At the ML-r2SCAN with HSE06 band edges level, Cu vacancy in CuPtF6 in R-3 (in the growth that favours it most) (remark: further charges may be stable) shows a defect formation energy at mid-gap of 1.21 eV.

At the ML-r2SCAN with HSE06 band edges level, a strontium-on-silver substitution (SrAg) in stannite Ag₂ZnSnS₄ (growth conditions giving the lowest defect formation energy) (remark: further charges may be stable) shows a defect formation energy at mid-gap of 1.18 eV.

At the ML-r2SCAN with HSE06 band edges level, Ti on Nb's site in Sr4AlNbO8 in P21/c (in the growth that favours it most) (remark: further charges may be stable) shows a defect formation energy at mid-gap of -0.79 eV.

According to ML-r2SCAN with HSE06 band edges, Sr on Zn's site in SrZn2As2 in P-3m1 (in the growth that favours it most) (remark: further charges may be stable) has a defect formation energy at mid-gap of 1.79 eV.